| Compound | Space group | Theory | Remark | Predicted electronic band gap [eV] |
|---|---|---|---|---|
| Nb₃SbTe₃ | P2₁/m, #11 | ML-HSE06 hybrid DFT | - | 0.00 |
| K3Al2(NO2)F10 | R-3 | ML-HSE06 hybrid DFT | - | 5.47 |
| CuSrWO₆ | P4₂nm, #102 | ML-HSE06 hybrid DFT | - | 1.24 |
| ScB₂C₆ | Amm2, #38 | ML-DD-RSH-CAM | - | 0.69 |
| CuHgZnBeInTe₅ | C2, #5 | ML-DD-RSH-CAM with spin-orbit coupling | - | 1.46 |
| Al₅BiP₄ | P2₁, #4 | ML-HSE06 hybrid DFT | - | 1.85 |
| RbAlP2S7 | C2 | ML-HSE06 hybrid DFT | - | 3.46 |
| SrGePb₃Se₉ | P2₁/c, #14 | ML-HSE06 hybrid DFT | - | 1.45 |
| CsRbPtS₂ | Imm2, #44 | ML-HSE06 hybrid DFT | - | 2.43 |
| Sm₃ScO₆ | R3̄, #148 | ML-HSE06 hybrid DFT | 4f levels left out | 5.87 |
| AlZn₂Pd | R3, #146 | ML-HSE06 hybrid DFT | - | 0.00 |
| Sc2O2(SO4) | C2/c | ML-HSE06 hybrid DFT | - | 6.26 |
| Cs₂MnMo₃O₁₂ | P1, #1 | ML-HSE06 hybrid DFT | - | 3.17 |
| BiNiSr2O6 | P312 | ML-HSE06 hybrid DFT | - | 1.97 |
| SrZn₂MoN₄ | P2₁3, #198 | ML-HSE06 hybrid DFT | - | 3.25 |
| LiAc₂NaO₄ | P4/mmm, #123 | ML-DD-r2SCANH with spin-orbit coupling | - | 4.03 |
| C9Na3AuBa4F2N2 | P-1 | ML-HSE06 hybrid DFT | - | 2.09 |
| Rb2PdP2 | Cmcm | ML-HSE06 hybrid DFT | - | 1.73 |
| BePtBr6 | P-1 | ML-HSE06 hybrid DFT | - | 2.29 |
| PdSO₃ (palladium sulfite) | P2₁/m, #11 | ML-HSE06 hybrid DFT | - | 2.70 |
| BaSn2F10 | C2/c | ML-HSE06 hybrid DFT | - | 6.97 |
| Sr₃MgPa₂N₆ | C2/m, #12 | ML-HSE06 hybrid DFT | - | 2.26 |
| Mn6NiSn4Mo6O34 | Ima2 | ML-HSE06 hybrid DFT | - | 1.72 |
| CuHg2InSe4 | Cm | ML-HSE06+D3 | - | 0.11 |